| Crystal | Theory | Remark | Total dielectric constant (electronic + ionic) |
|---|---|---|---|
| amorphous Ge38Sb8Te41Sn13 | ML-r²SCAN | a learned potential made the glass | 38.3 |